Surrogate-model predictions

Q: What does ML-estimated r2SCAN+rVV10 give for R-3m PtTe(0001) on Cmcm HfTe5(010)?
A: The interfacial work of separation is 0.31 J/m2.

Q: What does ML-estimated r2SCAN+rVV10 give for P6/mmm BaAg5(11-21) on P-31m Ta2N(10-10)?
A: The interfacial work of separation is 2.32 J/m2.

Task: estimate the ML-estimated r2SCAN+rVV10 result for the nickel(111)/ruthenium monosilicide (110) interface (remark: this method has passed no lab check, and failed one on pairs that react).
Answer: interfacial work of separation 3.99 J/m2

Q: What does ML-estimated r2SCAN+rVV10 give for Pm-3m YMg(110) grown on Fm-3m yttrium dihydride (111)?
A: The interfacial work of separation is 1.48 J/m2.

Task: estimate the ML-estimated r2SCAN+rVV10 result for P42/mnm ruthenium dioxide (101) grown on I4/mcm Hf2Ge(112).
Answer: interfacial work of separation 5.07 J/m2

Task: estimate the ML-estimated r2SCAN+rVV10 result for P63/mmc trititanium aluminide (0001) grown on P-62m palladium silicide (0001).
Answer: interfacial work of separation 3.8 J/m2

Q: What does ML-estimated r2SCAN+rVV10 give for Im-3m chromium(110) grown on F-43m NbRuSb(100) (remark: this method failed a lab check: work of separation)?
A: The interfacial work of separation is 2.77 J/m2.

Q: What does ML-estimated r2SCAN+rVV10 give for Pm-3m TaIr3(100) grown on I41/a strontium molybdate (101) (remark: this method failed a lab check: work of separation)?
A: The interfacial work of separation is 0.97 J/m2.